Approximate values from a learned model for materials that may not exist.

Calculations on LaRh4Al2 (P42/mnm, no. 136) with ML-r2SCAN meta-GGA yield an ω_p of 3.41 eV.
Calculations on Pnma PdSi(011) on R-3c GaF3(01-12) with ML-r²SCAN+rVV10 (remark: this method failed a lab check) yield a work of separation per unit area of 0.90 J/m^2.